# Estimates from a network trained on simulations for possibly hypothetical materials

According to ML-r2SCAN, BaCaS₂ (space group P6₃/mmc) has a characteristic Debye temperature Θ of 316 K.
At the ML-r2SCAN level, Hf3ZrC2Te2 (space group P3m1) shows a characteristic Debye temperature Θ of 393 K.
At the ML-r²SCAN+rVV10 level, Sc₂YZn₂Si₂ (space group R3̄m) shows a characteristic Debye temperature Θ of 440 K.
According to ML-r2SCAN, In₂W (space group R3̄c) has a characteristic Debye temperature Θ of 201 K.
According to ML-r2SCAN, Y₂Co₂Si₂C (space group C2/m) has a characteristic Debye temperature Θ of 513 K.
At the ML-r2SCAN level, InAs₁₀Pd₁₅Pt₂ (space group Pmmn) shows a characteristic Debye temperature Θ of 237 K.
At the ML-r2SCAN level, Ba₃Au₃Ga (space group C2/m) shows a characteristic Debye temperature Θ of 130 K.
According to ML-r2SCAN, Pd₂NbGa (space group P4/mmm) has a characteristic Debye temperature Θ of 345 K.